# Values estimated by a neural network for real and hypothetical materials

| formula | symmetry | system | functional | remark | result |
|---|---|---|---|---|---|
| BaPd2S4 | P21/m | Pd vacancy | ML-r²SCAN with HSE06 band edges | further charges may be stable | transition level ε(+1/0) measured from the VBM 0.52 eV |
| amorphous 73HfO<sub>2</sub>·21TeO<sub>2</sub>·6BaO | - | - | ML-r²SCAN with HSE06's shift | a learned potential made the glass; this method failed a lab check | predicted Tauc gap 4.24 eV |
| amorphous Sb38Ge16S46 | - | - | an ML model of a learned potential | - | mass density (ρ) 4.25 g/cm3 |
| Ru<sub>2</sub>Si<sub>2</sub>O<sub>7</sub> | C2/m | - | ML-GW (G₀W₀@r²SCAN) | - | predicted band-gap energy 1.73 eV |